These calculated values have been blurred a little, so none is exact

- α-Al2O3 in R-3c, rhombohedral, Y–C complex (YAl–CO): approximate HSE06 hybrid DFT (remark: C_O–Y_Al(+6) may not be converged; the host may rearrange around C_O–Y_Al(+6); C_O(+6) may not be converged) binding energy (C_O^{6+} + Y_Al^{0} -> (C_O-Y_Al)^{6+}, positive = bound) 0.55 eV
- 4H-SiC in P6_3mc, hexagonal, pair made of a vanadium-on-Si substitution and a B-on-Si substitution: approximate HSE06 hybrid DFT binding energy (EF at midgap, positive = bound) 0.4 eV